All values below are estimates from a machine-learned model of what the named method would give, not calculations or measurements. Some random noise has been added.

When the Mo(110)/aluminium diboride-type ScB2(10-11) stack with 6.0 Si atoms per square nanometre between the layers (remark: not checked against measurements) is treated with ML-r2SCAN, the relaxed work of adhesion is about 2.4 J/m2.
For substitutional Co on the Si site as a nearest neighbour of one La atom in place of a host Si atom in Si (Fd-3m), the binding energy (drop in energy from two distant neutral defects to one neutral pair) expected from ML-HSE06 is about 1.70 eV.
Within ML-HSE06, the defect-pair binding energy for a defect pair in monolayer MoSe2 with an added Na atom on top of the layer next to Mn occupying one Mo site (remark: all defects neutral) comes to about 1.1 eV.
With the ML-r2SCAN functional, the relaxed film-substrate work of separation for anti-CdI2-type Nb2C(01-11) coated with La(001), with 1.1e15 atoms/cm² of Ti at the boundary (remark: not checked against measurements) works out to 2.09 J/m2.
For substitutional Zn at the junction of Sc2Pt and Si(110) (remark: an idealized interface), we find the ML-r2SCAN dopant segregation energy (best interface site relative to the semiconductor interior, negative if the interface is preferred) to be -1.7 eV.
Within the ML-HSE06 approximation, the defect-pair binding energy for the nearest-neighbour configuration of the Ta_i defect and an extra Cr atom between lattice sites in InGaAs2 (remark: all defects neutral) takes the value 2.2 eV.
Applied to Fe on the Ge sublattice adjacent to F at an interstitial site in Ge (Fd-3m) (remark: all defects neutral), ML-HSE06 gives the pairwise binding energy as 1.3 eV.
Modelling interstitial S at the Ge(110) face beneath a layer of NiSi2 (remark: an idealized interface) with ML-r2SCAN, one finds that the dopant segregation energy is about -0.14 eV.
With the ML-r2SCAN functional, the relaxed adhesion energy (work per area to split the interface, minimized over which surface keeps the impurity) for an interface holding 5.5 H atoms per square nanometre between Sb(0001) and TiSi(210) (FeB structure) (remark: not checked against measurements) works out to 0.77 J/m².
When a monovacancy with three Zn substituted in its first shell in Si (Fd-3m) with the S_i defect attached is treated with ML-HSE06, the sequential binding energy (energy with which the preformed neutral cluster holds one further neutral interstitial) is 5.6 eV.
